# Neural-network predictions for materials that may not exist

We ran ML-DFT (r2SCAN) on TlCa5Se [#129] and found that its electrical resistivity at 300 K is 45 uOhm cm.
When NbTi15Hf9As14 [#173] is calculated with ML-DFT (r2SCAN), the electrical resistivity at 300 K is 91 uOhm cm.
We ran ML-DFT (r2SCAN) on CaPd2Ge2 [I4/mmm] and found that its electrical resistivity at 300 K is 23 uOhm cm.
We ran ML-DFT (r2SCAN) on BiCdMnY5 [#194] and found that its electrical resistivity at 300 K is 132 uOhm cm.
We ran ML-DFT (r2SCAN) on Ga2Mo [#141] and found that its electrical resistivity at 300 K is 33 uOhm cm.
When BiPdCd [#216] is calculated with ML-PBEsol+SOC, the electrical resistivity at 300 K is 17 uOhm cm.
We ran ML-PBEsol+SOC on Fe3Zn [#225] and found that its electrical resistivity at 300 K is 11 uOhm cm.
When AlScP [#139] is calculated with ML-PBEsol+SOC, the electrical resistivity at 300 K is 18 uOhm cm.
We ran ML-DFT (r2SCAN) on U3Al16Ga14Si3Pd7 [#147] and found that its electrical resistivity at 300 K is 56 uOhm cm.
We ran ML-DFT (r2SCAN) on GaSmP2 [#20] and found that its electrical resistivity at 300 K is 45 uOhm cm.
We ran ML-DFT (r2SCAN) on AlOs3Si2 [#123] and found that its electrical resistivity at 300 K is 5 uOhm cm.
We ran ML-DFT (r2SCAN) on Y5Si3 [P63/mcm] and found that its electrical resistivity at 300 K is 132 uOhm cm.
We ran ML-DFT (r2SCAN) on Hf4MgN5 [#12] and found that its electrical resistivity at 300 K is 26 uOhm cm.
When CsMgAs5Pd13 [#74] is calculated with ML-DFT (r2SCAN), the electrical resistivity at 300 K is 60 uOhm cm.
When Mg4SnB2 [I4/mmm] is calculated with ML-DFT (PBEsol), the electrical resistivity at 300 K is 17 uOhm cm.
When Bi3Au2 [#194] is calculated with ML-DFT (PBEsol), the electrical resistivity at 300 K is 32 uOhm cm.